Surrogate-model predictions for known or invented materials

With ML-DFT-r2SCAN, we obtain for BaPd2ReAs [P21/m] an enthalpy of formation of -0.46 eV per atom.
Calculations on CsGa2FeMoPtO10 [Pnna] with ML-DFT-r2SCAN yield an enthalpy of formation of -1.75 eV per atom.